Calculated results with some random noise added

Calculations on the (Zn_{Al}–Ca_{Al}) defect complex in alpha-Al2O3 (space group No. 167) with approximate HSE06 yield a (0/−) defect level above the top of the valence band of 1.68 eV.

Calculations on the (C_{O}–Al_{Si}) defect complex in α-quartz O2Si with approximate HSE06 (remark: Al_Si–C_O(+3) may not be converged) yield a (3+/+) defect level above the top of the valence band of 1.92 eV.

Calculations on the (Y_{Hf}–Sr_{Hf}) defect complex in HfO4Zr (space group No. 7) (an ordered alloy) with approximate HSE06 (remark: the host may rearrange around Sr_Hf–Y_Hf(+1)) yield a (+/0) defect level above the top of the valence band of 0.43 eV.

Calculations on the (V_{O}–Ga_{Zn}) defect complex in GaInO4Zn (space group No. 10) (an ordered alloy) with approximate HSE06 yield a (3+/+) defect level above the top of the valence band of 2.22 eV.

With approximate HSE06, we obtain for the (C_{Si}–B_{Si}) defect complex in 4H-CSi (space group No. 186) a (+/0) defect level above the top of the valence band of -0.22 eV.